Neural-network predictions for materials that may not exist (not simulated directly).

At the ML-r²SCAN level, Zn-doped Au at 900 K shows a free energy of solute segregation to grain boundaries of -0.19 eV. According to ML-r²SCAN+rVV10, MoVTe2Cl6O3F7 (No. 6) has an electron effective mass m* of 15.7 m_e. According to ML-r²SCAN+rVV10, amorphous Si88Mg12 oxide (remark: a learned potential made the glass) has a ΔEf of -2.96 eV per atom. According to ML-r²SCAN+rVV10, P2/c GdTaO4(001) on P-3m1 Nd2O3(01-11) (remark: this method failed a lab check) has an interfacial work of separation of 1.61 J m-2.